Output of a DFT surrogate for materials that may not exist.

Task: estimate the ML-HSE06 result for HgHf2S3 (space group P6_3/mmc).
Answer: estimated band gap Eg 0.0 eV

Task: estimate the ML-HSE06 result for Ca2FeHfBi6 (space group Fm-3m).
Answer: estimated band gap Eg 0.0 eV

Q: What does ML-HSE06 give for Cd4B2S6O25 (space group P-1)?
A: The estimated band gap Eg is 6.1 eV.

Task: estimate the ML-HSE06 result for Ge2BAs (space group I-42d).
Answer: estimated band gap Eg 0.5 eV

Task: estimate the ML-HSE06 result for Mn3Si2O9 (space group Cm).
Answer: estimated band gap Eg 2.7 eV

Q: What does an ML model of an optimally tuned hybrid with spin-orbit coupling give for C8H14ClN3O4S (space group P2_1)?
A: The estimated band gap Eg is 6.3 eV.

Task: estimate the ML-HSE06 result for BaZnAgSn3 (space group C2/m).
Answer: estimated band gap Eg 0.0 eV

Q: What does ML-HSE06 give for BaSrZr2O6 (space group I-42m)?
A: The estimated band gap Eg is 5.0 eV.

Task: estimate the ML-HSE06 result for SrMg2Ga2N4 (space group Cm).
Answer: estimated band gap Eg 3.0 eV

Q: What does ML-DD-RSH-CAM with spin-orbit coupling give for Ac3Pa2N5S2 (space group P2_1/c)?
A: The estimated band gap Eg is 2.3 eV.

Task: estimate the ML-G0W0 with spin-orbit coupling result for Ca6Zr3In3Sb3N16 (space group Pmn2_1).
Answer: estimated band gap Eg 2.4 eV

Q: What does ML-DD-RSH-CAM with spin-orbit coupling give for ScAlCdSi3W3O19 (space group C2/m)?
A: The estimated band gap Eg is 5.5 eV.